Q: What does ML-r2SCAN give for orthorhombic W3C2 (space group No. 70)?
A: The imaginary part of the dielectric constant due to interband transitions at 3 eV is 16.9.

Q: What does ML-r2SCAN give for Mo4Mn3 (space group P6/mmm)?
A: The imaginary part of the dielectric constant due to interband transitions at 3 eV is 23.0.

Q: What does ML-r²SCAN+rVV10 give for rhombohedral SrCaCuSi (space group No. 160)?
A: The imaginary part of the dielectric constant due to interband transitions at 3 eV is 4.28.

Task: estimate the ML-r2SCAN result for RhPd2PtSi2 (space group Pmc21).
Answer: imaginary part of the dielectric constant due to interband transitions at 3 eV 13.7

Task: estimate the ML-r2SCAN result for Ba3Pt2Ge9 (space group Immm).
Answer: imaginary part of the dielectric constant due to interband transitions at 3 eV 14.4

Q: What does ML-r2SCAN give for monoclinic PdPtSn2 (space group No. 11)?
A: The imaginary part of the dielectric constant due to interband transitions at 3 eV is 11.8.

Q: What does ML-r2SCAN give for orthorhombic AgZn6Ga5 (space group No. 47)?
A: The imaginary part of the dielectric constant due to interband transitions at 3 eV is 11.7.

Q: What does ML-r2SCAN give for hexagonal Sc4CuC2S (space group No. 187)?
A: The imaginary part of the dielectric constant due to interband transitions at 3 eV is 10.3.

Task: estimate the ML-r2SCAN result for tetragonal AlAgZn2 (space group No. 99).
Answer: imaginary part of the dielectric constant due to interband transitions at 3 eV 11.6

Q: What does ML-r2SCAN give for Ba2Rh4Zn3In (space group P-4m2)?
A: The imaginary part of the dielectric constant due to interband transitions at 3 eV is 10.7.

Q: What does ML-r2SCAN give for tetragonal Pd5Pt4Sb4 (space group No. 87)?
A: The imaginary part of the dielectric constant due to interband transitions at 3 eV is 11.6.

Task: estimate the ML-r2SCAN result for Zn2In7Al (space group P-4m2).
Answer: imaginary part of the dielectric constant due to interband transitions at 3 eV 5.62

Task: estimate the ML-r2SCAN result for orthorhombic Ti2TcAl (space group No. 63).
Answer: imaginary part of the dielectric constant due to interband transitions at 3 eV 23.9

Q: What does ML-r²SCAN+rVV10 give for orthorhombic Sn4As2Se (space group No. 63)?
A: The imaginary part of the dielectric constant due to interband transitions at 3 eV is 18.5.

Q: What does ML-r2SCAN give for hexagonal InMgP (space group No. 189)?
A: The imaginary part of the dielectric constant due to interband transitions at 3 eV is 19.1.

Q: What does ML-r2SCAN give for hexagonal BaV5 (space group No. 191)?
A: The imaginary part of the dielectric constant due to interband transitions at 3 eV is 17.0.

Q: What does ML-r2SCAN give for orthorhombic LaCu2In (space group No. 51)?
A: The imaginary part of the dielectric constant due to interband transitions at 3 eV is 10.9.

Task: estimate the ML-r2SCAN result for orthorhombic Mg2Zn3Al9 (space group No. 63).
Answer: imaginary part of the dielectric constant due to interband transitions at 3 eV 10.7

Task: estimate the ML-r2SCAN result for CdAg2Sb (space group P4/mmm).
Answer: imaginary part of the dielectric constant due to interband transitions at 3 eV 13.3

Q: What does ML-r2SCAN give for monoclinic LaGa2Al3 (space group No. 6)?
A: The imaginary part of the dielectric constant due to interband transitions at 3 eV is 18.2.

Task: estimate the ML-r2SCAN result for trigonal Rh3Zn2Ge (space group No. 164).
Answer: imaginary part of the dielectric constant due to interband transitions at 3 eV 13.3

Q: What does ML-r2SCAN give for cubic Sc6Al2CN (space group No. 225)?
A: The imaginary part of the dielectric constant due to interband transitions at 3 eV is 15.1.

Task: estimate the ML-r2SCAN result for hexagonal Y3Ga2IrIn3 (space group No. 189).
Answer: imaginary part of the dielectric constant due to interband transitions at 3 eV 16.8

Q: What does ML-r2SCAN give for tetragonal BaPt2Sn4 (space group No. 136)?
A: The imaginary part of the dielectric constant due to interband transitions at 3 eV is 12.9.

Task: estimate the ML-r2SCAN result for Ta2SmSi6 (space group C222).
Answer: imaginary part of the dielectric constant due to interband transitions at 3 eV 21.1

Q: What does ML-r2SCAN give for monoclinic NPd2Te4 (space group No. 12)?
A: The imaginary part of the dielectric constant due to interband transitions at 3 eV is 7.74.

Task: estimate the ML-r2SCAN result for Ba8AuGa2 (space group C2/m).
Answer: imaginary part of the dielectric constant due to interband transitions at 3 eV 6.41

Task: estimate the ML-r2SCAN result for hexagonal Y3AuGa3Ge2 (space group No. 189).
Answer: imaginary part of the dielectric constant due to interband transitions at 3 eV 19.1

Q: What does ML-r2SCAN give for tetragonal Hf3Au4In (space group No. 123)?
A: The imaginary part of the dielectric constant due to interband transitions at 3 eV is 11.3.

Task: estimate the ML-r2SCAN result for TiZr3Nb3 (space group P21/m).
Answer: imaginary part of the dielectric constant due to interband transitions at 3 eV 16.9

Task: estimate the ML-r²SCAN+rVV10 result for orthorhombic Hf5Sn2 (space group No. 63).
Answer: imaginary part of the dielectric constant due to interband transitions at 3 eV 14.1

Task: estimate the ML-r2SCAN result for orthorhombic La2RhGa5 (space group No. 63).
Answer: imaginary part of the dielectric constant due to interband transitions at 3 eV 16.2